# Output of a DFT surrogate for possibly hypothetical materials (not simulated directly)

formula, symmetry, functional, spectral position of the reflectivity minimum [nm]
tetragonal YTi₂Ru₃, P4/mmm, ML-r2SCAN, 457
orthorhombic Pm₃ZrAg₂Pd₁₄Au₂, Immm, ML-r2SCAN, 593
tetragonal TiV₂Nb₅, I4/mmm, ML-r2SCAN, 506
tetragonal Ce₆Hf₃Fe₁₁Cu, P4/mmm, ML-r2SCAN, 481
hexagonal Os₆GaP₂, P6̄2m, ML-r2SCAN, 528
tetragonal Sr₂V₂Pd, I4/mmm, ML-r2SCAN, 471
CsCu3Se3, P63/mcm, ML-r2SCAN, 572
tetragonal BaAlSn, P4/nmm, ML-r2SCAN, 541
tetragonal Y₃Bi₂RhIr₂Zn, P4/nmm, ML-r2SCAN, 524
hexagonal Ta₂ZnC, P6₃/mmc, ML-r2SCAN, 448
ZrNi2Ge2, P-3m1, ML-r2SCAN, 518
monoclinic MnZr₂Se₄, P2/m, ML-r2SCAN, 555
cubic Cu₃AgC, Pm3̄m, ML-r2SCAN, 548
tetragonal Ca₂Mg₄Fe₃Li, P4̄m2, ML-r2SCAN, 512
tetragonal UNi₂Ge₂, I4/mmm, ML-r2SCAN, 466
cubic Hf₆Ag₇W₁₆, Fm3̄m, ML-r2SCAN, 493